Sc2(CN2)3 (10-11) surface [R-3c], from the bulk band edges | ML-HSE06 hybrid DFT | E_vac − E_VBM: 7.9 eV
iron palladium (101)/SrAgP(10-12) interface | ML-r²SCAN+rVV10 with HSE06 band edges (remark: this method failed a lab check) | n-type Schottky barrier height: 0.7 eV